Read every value below as a machine-learned estimate of what the stated method would give, not as a calculation or measurement. Some random noise has been added.

Note on the nearest-neighbour configuration of a single Ag atom replacing Si and a single Ge vacancy in SiGe (F-43m) (remark: all defects neutral): pairwise binding energy with surrogate HSE06 is 1.4 eV.
Estimated interstitial-to-cluster binding energy for one S atom in an interstitial position added to the vacancy-centred Al2V cluster in Ge (Fd-3m) (remark: all defects neutral) (surrogate HSE06): 5.0 eV.
The predicted binding energy (energy released when two neutral defects form a neutral pair) for substitutional Sc on the Si site and an interstitial Cr atom on neighbouring sites in SiGe, ordered as zinc blende (the real alloy is random), using surrogate HSE06, is 1.9 eV.
We report the surrogate HSE06 stepwise interstitial binding energy for Ge (Fd-3m) containing a single Pd interstitial attached to a vacant site bordered by one S in substitutional positions (remark: all defects neutral) as 2.67 eV.
